- Hg1 K1(100) slab (space group P-1): ML-RPBE E_ads(O) from RPBE 0.23 eV
- Co3 Hf1 Si2 Ta3(11-21) slab (space group P-62m): ML-r²SCAN ΔE_ads(CO) at the r²SCAN level -2.68 eV
- Pd13S2 (space group P-1), (10-1) surface: ML-r²SCAN r²SCAN adsorption energy of F 0.20 eV
- IrAuGa4 (space group P4/mmm), (001) surface: an ML model of the study of adsorption in HSE06 (starting from r2SCAN's structures) HSE06 adsorption energy of H -0.06 eV
- Lu3 O6 V1(01-12) slab (space group R-3): an ML model of the study of adsorption in HSE06 (starting from r2SCAN's structures) HSE06 adsorption energy of H -0.26 eV
- Li2CuFeO4 (space group I-4m2), (112) surface: ML-RPBE RPBE-calculated adsorption energy E_ads for CO -0.63 eV
- Au4 Sn7 Y3(123) slab (space group Immm): an ML model of the study of adsorption in HSE06+D4 (starting from r2SCAN's structures) E_ads(H) from HSE06+D4 -0.15 eV
- Cu3 Y1(112) slab (space group I4/mmm): ML-BEEF-vdW, on RPBE's structures ΔE_ads of S* (DFT, BEEF-vdW) -2.61 eV
- Ir1 Ni1 Si2(012) slab (space group P21/c): ML-RPBE E_ads(H) from RPBE -0.46 eV
- Ag5 Ba1 Ga2(123) slab (space group Immm): an ML model of the study of adsorption in HSE06+D4 (starting from r2SCAN's structures) E_ads(O) from HSE06+D4 -0.38 eV
- Cr20 K1 S32(001) slab (space group C2/m): ML-r²SCAN ΔE_ads(H2O) at the r²SCAN level -0.77 eV
- MoNi (space group Cm), (010) surface: an ML model of the study of adsorption in HSE06 (starting from r2SCAN+rVV10's structures) E_ads of CO (HSE06) -2.25 eV